# Predictions of a model fitted to DFT for possibly hypothetical materials (not simulated directly)

Compound	Functional	Remark	Hole barrier [eV]
Ir₂P/SiGe(001)	ML-r²SCAN with HSE06 band edges	this method failed a lab check	0.31
CoSn2 on Ge(111)	ML-r²SCAN with HSE06 band edges	this method failed a lab check	-0.05
WRh₃/6H-SiC(0001̄)	ML-r²SCAN with HSE06 band edges	this method failed a lab check	1.88
TaNi₂Ga/3C-SiC(001)	ML-r²SCAN with HSE06 band edges	this method failed a lab check	1.65
PdTe on GaAs(110)	ML-r²SCAN with HSE06 band edges	this method failed a lab check	0.39
ScSi/β-Ga₂O₃(100)	ML-r²SCAN with HSE06 band edges	this method failed a lab check	4.20
Zn on AlGaN2(000-1)	ML-r²SCAN with HSE06 band edges	this method failed a lab check	1.92
Pt5Ga3 on Ge(111)	ML-r²SCAN with HSE06 band edges	this method failed a lab check	-0.04
Nb3Pb on InGaAs2(001)	ML-r²SCAN with HSE06 band edges	this method failed a lab check	0.55
Hf₃Si₂/β-Ga₂O₃(2̄01)	ML-r²SCAN with HSE06 band edges	this method failed a lab check	4.44
ZrRuSi/Si(111), with interfacial Pd	ML-r²SCAN with HSE06 band edges	this method failed a lab check	0.60
Zr3Si2 on AlN(000-1)	ML-r²SCAN with HSE06 band edges	this method failed a lab check	3.37